Within ML-r²SCANh, the barium lead zirconium oxide Ba3PbZr2O9 (space group P-3m1) is found to have an electronic dielectric constant of 4.4.
Within ML-r²SCAN and r²SCAN+rVV10, ScAlSi2Ag2S8 (space group I-4) is found to have an electronic dielectric constant of 5.2.
Within ML-HSE06, on the structure from r²SCAN, Ba3Fe2O5 (space group Immm) is found to have an electronic dielectric constant of 4.6.
Within ML-HSE06, Cs2O16ScSe4Y (space group P-1) is found to have an electronic dielectric constant of 2.6.
Within ML-HSE06, the sodium niobium oxide NaNbO3 (space group Cmcm) is found to have an electronic dielectric constant of 4.6.
Within ML-r²SCAN and r²SCAN+rVV10, the strontium calcium tin phosphide Sr3CaSnP4 (space group C2/m) is found to have an electronic dielectric constant of 7.8.
the strontium erbium telluride SrEr2Te4 (space group Pnma) was studied in ML-r2SCAN, where its electronic part of the relative permittivity at the r²SCAN level equals 7.6.
Within ML-r2SCAN, O12SY6 (space group P4_2nm) is found to have an electronic dielectric constant of 3.8.
Cs2O7Sb2Tl2 (space group P-3m1) was studied in ML-r2SCAN, where its electronic dielectric constant equals 3.4.
Within ML-HSE06, the barium calcium ruthenium oxide Ba3Ca7RuO12 (space group P2_1/m) is found to have an electronic dielectric constant of 3.8.
Within ML-HSE06, GaO9Tb3W (space group P6_3) is found to have an electronic dielectric constant of 4.1.
Within ML-r2SCAN, As2HfO7 (space group Pnnm) is found to have an electronic part of the relative permittivity at the r²SCAN level of 2.9.